Machine-learning estimates for materials that may not exist (not simulated directly).

* K6MnTe4 (P63mc, No. 186), temp. 300 K: ML-r2SCAN+rVV10 wavenumber below which vibrational modes carry 50% of the heat current 22 1/cm